Surrogate-model predictions

| Compound | Space group | System | Functional | Remark | Result |
|---|---|---|---|---|---|
| sapphire (Al2O3) | - | complex of hafnium replacing an aluminum atom and a phosphorus atom occupying an aluminum site | ML-estimated HSE06 | shallow levels aren't counted | E_C − ε(-3/-5) 0.33 eV |
| wurtzite AlN | P63mc | P on the Al site paired with a Na atom at an interstitial site | ML-predicted HSE06 | shallow levels aren't counted | transition level below conduction band (-2/-3) 0.01 eV |
| beta-Ga2O3 | - | substitutional rhenium on the gallium sublattice next to a chlorine atom at an interstitial site | ML-HSE06 | shallow levels aren't counted | CBM-referenced depth of ε(+4/+3) 3.21 eV |
| HfZrO4 | Pc | complex of titanium at a hafnium site and interstitial lithium, an ordered alloy | ML-estimated HSE06 | shallow levels aren't counted | ε(+2/+1) measured down from the conduction band edge 5.1 eV |
| diamond | - | extra Cu atom between lattice sites directly beside I on the C sublattice | ML-HSE06 | shallow levels aren't counted | distance of the -1/-2 level below the conduction band 0.08 eV |
| α-GaN | - | La occupying one Ga site with a single Y atom replacing Ga as its nearest neighbour | estimated HSE06 | shallow levels aren't counted | depth of the +1/0 level below the CBM 2.97 eV |
| bixbyite In2O3 | - | 1NN complex of P substituting for In with an interstitial Cr atom | ML-predicted HSE06 | shallow levels aren't counted | charge transition level (+2/+1) below the conduction band minimum 0.3 eV |
| Si | - | substitutional C atom adjacent to vanadium at an interstitial site | ML-predicted HSE06 | shallow levels aren't counted | E$_c$ − ε(1+/0) 0.35 eV |
| β-Si3N4 | - | boron in place of one silicon atom paired with substitutional potassium on the silicon sublattice | estimated HSE06 | shallow levels aren't counted | depth of the +1/0 level below the CBM 5.21 eV |
| InGaZnO4 | P2/m | Ta on the In site paired with a V_Zn vacancy, an ordered alloy | estimated HSE06 | shallow levels aren't counted | E_C − ε(+3/+2) 2.62 eV |
| fluorite CeO2 | - | complex of lanthanum on the cerium site and an iron atom at an interstitial site | ML-estimated HSE06 | shallow levels aren't counted | ε(+3/+2) measured down from the conduction band edge 2.49 eV |
| cubic Y2O3 | Ia-3 | W on the Y sublattice as a nearest neighbour of the O vacancy | ML-predicted HSE06 | shallow levels aren't counted | 0/-1 thermodynamic level below the CBM 0.89 eV |